Estimates, from a fitted model

Columns: ML-estimated bandgap [eV]; ML-estimated thermal conductivity [W/(m K)]; ML-estimated energy of formation [eV/atom]; ML-estimated bulk modulus K [GPa]; ML-estimated high-frequency dielectric constant
EuBiW0.8Te1.2O9 is 3.28, 2.3, -2.01, 100, 4.60
MgCu2Ge2O7 is 2.97, 4.3, -1.79, 110, 3.47
CsPd2Cl3 is 1.66, 0.65, -1.06, 18, 4.21
Tm0.8Nd0.2VO4 is 3.60, 6.2, -3.18, 130, 3.96
Ag2ZnGe2S6 is 2.50, 0.65, -0.48, 44, 5.9
Ba0.6Sr0.4IrO3 is 0.14, 1.9, -1.88, 150, 10.0
orthorhombic Tb4CoN6 (space group Pbam, No. 55) is 0.80, 3.5, -1.38, 150, 8.5
Sn0.2Pb0.9Se0.8S0.1 is 0.30, 0.65, -0.44, 46, 22.1
KCl0.6I0.4 is 6.76, 2.4, -2.03, 16, 2.43
K3AsP2S11 is 2.58, 1.0, -0.67, 15, 4.14
TlYbO2 is 2.86, 2.4, -2.50, 90, 5.3
K3NaHoAlI10 is 3.55, 0.32, -1.44, 12, 3.43
Cs2Cd(SO3)2 is 5.24, 1.0, -1.77, 33, 2.86
Cs2Ni3Te4 is 0.71, 1.2, -0.56, 19, 7.6
Na2Mo2Se2O11 is 3.47, 1.7, -1.65, 40, 3.75
NiH1.9Ag0.1O2 (space group P-3m1) is 3.00, 5.4, -1.09, 60, 3.31
K0.06Rb0.94AuSe2O8 is 2.50, 2.1, -0.85, 25, 3.43
Li3Re0.25Cl0.75O5 is 4.29, 1.8, -1.54, 42, 2.55
K2CaTa2O7 is 3.97, 2.1, -3.00, 110, 3.77
In0.96B0.04P is 1.34, 16, -0.32, 72, 9.6
monoclinic In8Te14.3S0.7 (space group C2/c, No. 15) is 0.96, 0.59, -0.35, 23, 10.8
Ag3PSe4 is 1.60, 0.33, -0.17, 40, 7.6
Y2S2.9Se0.1 is 2.86, 2.2, -2.38, 75, 6.0
Li2W2Se2O11 is 3.97, 1.8, -1.78, 48, 4.03
tetragonal NaDy(Te2S5)2 (space group P42/nbc, No. 133) is 1.63, 0.9, -0.50, 22, 6.9
monoclinic CaCoB2O5 (space group P21/c, No. 14) is 3.62, 4.1, -2.60, 110, 3.04
Cu2ZnSn0.3Ge0.7Se4 is 1.22, 2.6, -0.46, 65, 9.0
Mg2Ge0.17Si0.83 is 0.78, 4.2, -0.25, 55, 13.6
RbAgO0.2C1.8 is 3.48, 2.3, 0.15, 24, 3.14
AlH3N5 is 4.76, 3.6, -0.12, 18, 2.82
Ge0.5Sn0.5Bi2Se4 is 0.43, 0.62, -0.36, 44, 22.4
NaLiSe is 3.40, 2.9, -1.35, 31, 3.98